Machine-learning estimates, not calculations

According to ML-predicted r2SCAN+rVV10, rhombohedral RbYS2(10-11) grown on rhombohedral KHoS2(10-11) has a work of separation per unit area of 1.1 J m-2.

At the ML-predicted r2SCAN+rVV10 level, hexagonal YSi2(10-10) grown on rhombohedral Bi(0001) shows a work of separation per unit area of 0.6 J m-2.